Machine-learned estimates follow: all values approximate what the named method would give, and none is a calculation or measurement. Some random noise has been added.

The entry for the nearest-neighbour configuration of the La_Ge substitutional defect and substitutional Mg on the Ge site in SiGe, ordered as zinc blende (the real alloy is random) records the ML-predicted HSE06 binding energy (drop in energy from two distant neutral defects to one neutral pair) as 1.63 eV.
Evaluating the pair binding energy (neutral charge states, negative if unbound) for Br substituting for Ge adjacent to Sc occupying one Ge site in SiGe with ML-predicted HSE06 gives about 1.2 eV.
For one W atom in place of a host Ge atom adjacent to the Li-on-Ge substitution in SiGe, ordered as zinc blende (the real alloy is random), the ML-predicted HSE06 neutral-pair binding energy (positive when the pair is more stable than its separate neutral parts) is 0.7 eV.
In the ML-predicted HSE06 description of a single N atom replacing Ge paired with an interstitial N atom at nearest-neighbour distance in SiGe (F-43m), the neutral-pair binding energy (positive when the pair is more stable than its separate neutral parts) is about 2.5 eV.
For reference, the ML-predicted HSE06 total binding energy (energy released on assembling the neutral cluster from isolated neutral defects) for a dopant-vacancy complex of composition Sb2Se2V in germanium is 7.3 eV.
The predicted overall cluster binding energy (all species neutral, positive when more stable than the fully separated parts) for a vacant site bordered by four Zn in substitutional positions in germanium, using ML-predicted HSE06, is 3.7 eV.
The ML-predicted HSE06 functional places the pair binding energy (energy of the isolated neutral defects minus that of the neutral pair) for the first-neighbour pair formed by the Fe_Si substitutional defect and a single Zn atom replacing Si in SiGe, ordered as zinc blende (the real alloy is random) at about 0.44 eV.
Here the neutral binding energy (referenced to the two isolated neutral defects, positive if pairing is favoured) for the Sc-on-Si substitution in the first coordination shell of Cd occupying one Si site in Si is given by ML-predicted HSE06 as 1.6 eV.
The total binding energy (energy released on assembling the neutral cluster from isolated neutral defects) for the Te2V cluster in germanium, according to ML-predicted HSE06, is 5.45 eV.
For the defect binding energy (pair and separate parts all uncharged, positive means bound) of substitutional Ni on the Si site paired with one Mg atom in place of a host Si atom at nearest-neighbour distance in silicon, ML-predicted HSE06 yields about 1.3 eV.
Method: ML-predicted HSE06; property: neutral binding energy (referenced to the two isolated neutral defects, positive if pairing is favoured); structure: interstitial Ni with the Ni_Si substitutional defect as its nearest neighbour in Si (Fd-3m); value: about 1.6 eV.
The entry for one Cd atom in place of a host Ge atom and the Cl interstitial on neighbouring sites in germanium records the ML-predicted HSE06 pair stabilization energy (energy saved by combining two neutral defects into a neutral complex) as 1.0 eV.
The ML-predicted HSE06 data give the neutral complex binding energy for one Zr atom in place of a host Ge atom immediately neighbouring a single La atom replacing Si in SiGe, ordered as zinc blende (the real alloy is random) as 2.5 eV.
